These calculated values have been blurred a little, so none is exact

We ran approximate DFT-HSE06 on a complex of P-site S and a P-site vacancy in 3C-GaP (remark: the host may rearrange around S_P–v_P(0); S_P–v_P can rearrange into a lower defect) and found that its transition level above valence band (+2/0) is 1.17 eV.
We ran approximate DFT-HSE06 on a complex of Al-site B and a N-site vacancy in wurtzite AlN (remark: B_Al–v_N can rearrange into a lower defect) and found that its transition level below conduction band (+2/+1) is 4.51 eV.